Output of a DFT surrogate for possibly hypothetical materials

formula, symmetry, case, method, result
F8RuSr2, "C2/m, no. 12", -, ML-r2SCAN, density-of-states mass md* for holes 22 mₑ
AuIn4, Ccce, "neutral Au vacancy, Au-rich", ML-r2SCAN, unrelaxed defect formation energy 1.3 eV
CCu6Ge2, "P4/mmm, no. 123", -, ML-r2SCAN, ε2^inter(1.25 eV) 21
ordered SrSe0.5S0.5, "P63/mmc, no. 194", -, ML-r2SCAN+rVV10, density of states effective mass for electrons 1.2 mₑ
Ta9Ti2Ge, Cmcm, -, ML-r2SCAN, E_coh 7.1 eV/atom
Sc4Zn4TeSe9, Pmm2, -, ML-r2SCAN+rVV10, estimated Eg^dir 0.9 eV
Co4GeO14SiY4, "Pc, no. 7", -, ML-r2SCAN, intensity of the strongest infrared line 1345 km/mol
Ir3La2Nd3S12, "Pnnm, no. 58", 300 K, ML-r2SCAN, phonon thermal conductivity (κph) 2.5 W/(m K)
CoF4Mn, "I-42m, no. 121", -, ML-r2SCAN+U, mean atomic volume 12 Å³/atom
As3Ba5IO12, "P63/m, no. 176", -, ML-r2SCAN, Frohlich constant for electrons 2.9
C4Hf2Si3, "P63/mmc, no. 194", -, ML-r2SCAN, lowest principal unscreened plasma frequency 1.5 eV
ordered In0.75Ga0.25P, "P-43m, no. 215", 300 K, ML-r2SCAN, specific-heat-weighted anharmonic phonon linewidth in percent of frequency 0.5
CaFeGe2Mg, "I-4m2, no. 119", -, ML-r2SCAN, ε2^inter(0.75 eV) 21
SrLaZn10, Imm2, -, ML-r2SCAN, real relative permittivity (n² − k²) at 633 nm -8
C8H8ClNO, "Cc, no. 9", -, ML-r2SCAN + spin-orbit coupling, spin-splitting strength α in the conduction band 0.055 eV Å
Al3CuSb4Pt, I4mm, -, ML-r2SCAN, ε2^inter(3 eV) 16